Q: What does ML-DFT (PBEsol) give for AuRe in Cmcm, No. 63?
A: The electrical resistivity at 300 K is 25 μΩ-cm.

Task: estimate the ML-DFT (r2SCAN) result for Ga2Zr in C2, No. 5.
Answer: electrical resistivity at 300 K 32 μΩ-cm

Task: estimate the ML-DFT (r2SCAN) result for Ge11Hf15 in R-3, No. 148.
Answer: electrical resistivity at 300 K 95 μΩ-cm

Q: What does ML-PBEsol+SOC give for Mg3Zn11 in P-6m2, No. 187?
A: The electrical resistivity at 300 K is 11 μΩ-cm.